At the ML-DFT-r2SCAN level, Lu2Tl (P2/c) shows a density of states at the Fermi level of 0.520 per eV per atom.
At the ML-r2SCAN+rVV10 level, GaMo6S6 (C2/m) shows a density of states at the Fermi level of 0.341 per eV per atom.
At the ML-DFT-r2SCAN level, cubic Ag3 Ba4 Mg1 Pd1 (No. 216) shows a density of states at the Fermi level of 0.75 per eV per atom.
At the ML-DFT-r2SCAN level, monoclinic C1 N1 Zr4 (No. 12) shows a density of states at the Fermi level of 0.633 per eV per atom.
At the ML-DFT-r2SCAN level, hexagonal Co2 Ir1 Sc3 Sn3 (No. 189) shows a density of states at the Fermi level of 0.528 per eV per atom.
According to ML-DFT-r2SCAN, tetragonal Ge3 Ru1 Si4 Y2 (No. 115) has a density of states at the Fermi level of 0.323 per eV per atom.
At the ML-DFT-r2SCAN level, D011 NiAl3 shows a density of states at the Fermi level of 0.267 per eV per atom.
According to ML-DFT-r2SCAN, tetragonal Ba2 Fe1 Sb1 Se2 (No. 99) has a density of states at the Fermi level of 0.124 per eV per atom.